| Compound | Symmetry | Functional | Remark | Estimated energy gap [eV] |
|---|---|---|---|---|
| lithium aluminum sulfide (LiAl5S8) | P-42m | ML-GW (G0W0@r2SCAN) | - | 4.47 |
| Hg9Zn11Se16S4 | I-4 | ML-G0W0 with spin-orbit coupling | - | 1.11 |
| RaYON | Pca21 | ML-hybrid DFT (HSE06) | - | 2.39 |
| magnesium beryllium nitride (MgBe5N4) | R3m | ML-hybrid DFT (HSE06) | - | 3.88 |
| CaBi2O4 | P1 | ML-hybrid DFT (HSE06) | - | 3.08 |
| Y12Hg10Te5Ru3S14 | Pmm2 | ML-hybrid DFT (HSE06) | - | 0.08 |
| praseodymium palladium oxide (Pr4PdO7) | C2/m | ML-hybrid DFT (HSE06) | 4f levels left out | 1.84 |
| radium calcium beryllium oxide (RaCa2Be6O9) | Pmmn | ML-HSEsol | - | 6.09 |
| copper niobium oxide (Cu3Nb2O8) | C2/c | ML-hybrid DFT (HSE06) | - | 3.46 |
| Cs12MnAlIr3F31 | Pm | ML-hybrid DFT (HSE06) | - | 1.72 |
| Rb4Mg3B3AuO11 | P-1 | ML-hybrid DFT (HSE06) | - | 3.30 |
| Ra3Sc2Cr2As2O5 | I4/mmm | ML-hybrid DFT (HSE06) | - | 0.00 |
| barium calcium phosphide (Ba8CaP6) | Pmna | ML-hybrid DFT (HSE06) | - | 1.36 |
| calcium cobalt platinum oxide (Ca2CoPtO6) | P-1 | ML-hybrid DFT (HSE06) | - | 0.26 |
| Ta6Mo4O5F20 | Pm | ML-hybrid DFT (HSE06) | - | 1.45 |
| SrMgZnN2 | P-3m1 | ML-G0W0 with spin-orbit coupling | - | 2.23 |